Estimated by a model fitted to DFT

CaS(100) deposited on NaLuS2(10-14) by ML-estimated r2SCAN+rVV10 → work of separation 1.22 J/m²
CuAu(101) deposited on BaGeO3(001) by ML-estimated r2SCAN+rVV10 (remark: this method failed a lab check: work of separation) → work of separation 0.88 J/m²
TiW(100) [bcc (100)] deposited on Ni(100) by ML-estimated r2SCAN+rVV10 → work of separation 4.72 J/m²
Hf(0001)/ZrSiO4(101) (zircon structure) stack by ML-estimated r2SCAN+rVV10 (remark: this method failed a lab check: a work of adhesion's change between two substrates) → work of separation 1.99 J/m²
P4/mmm NbRu(110) on Fd-3m YPt2(111) by ML-estimated r2SCAN+rVV10 → work of separation 4.18 J/m²
P3121 Te(10-10) on Fm-3m CrN(100) by ML-estimated r2SCAN+rVV10 → work of separation 0.63 J/m²
TiSi2(021) [Cmcm] deposited on Co2MnGe(100) by ML-estimated r2SCAN+rVV10 → work of separation 4.33 J/m²
Mo(110) on Mg-ended MgB2(0001) (aluminium diboride structure) by ML-estimated r2SCAN+rVV10 (remark: this method has passed no lab check, and failed one on pairs that react) → work of separation 3.13 J/m²
TiAl(101) deposited on YbPd(111) by ML-estimated r2SCAN+rVV10 → work of separation 3.14 J/m²
TiSe2(0001) deposited on TaSi2(10-11) by ML-estimated r2SCAN+rVV10 → work of separation 0.9 J/m²
Os(0001) on ReB2(10−10) (rhenium diboride structure) by ML-estimated r2SCAN+rVV10 (remark: this method has passed no lab check, and failed one on pairs that react) → work of separation 5.23 J/m²
P42/n Zr3Ge(100) on Pnnm FeP2(101) by ML-estimated r2SCAN+rVV10 (remark: this method failed a lab check: work of separation) → work of separation 4.25 J/m²
TiGe2(001) deposited on ScPd3(111) by ML-estimated r2SCAN+rVV10 → work of separation 3.24 J/m²
ZnF2(110) deposited on Ca4As2O(001) by ML-estimated r2SCAN+rVV10 → work of separation 1.01 J/m²
Fm-3m NaI(100) on F-43m SiC(110) by ML-estimated r2SCAN+rVV10 → work of separation 0.64 J/m²
YRh2(111) deposited on TiRu(110) by ML-estimated r2SCAN+rVV10 → work of separation 3.45 J/m²